tetragonal La3Y2SnGe6Pd3 (I-4m2)
functional: ML-r2SCAN
interband imaginary permittivity ε″ at 1.25 eV: 24.4

rhombohedral Lu2Al5Fe4AgRu5Au3 (R-3m)
functional: ML-r2SCAN
interband imaginary permittivity ε″ at 1.25 eV: 32.0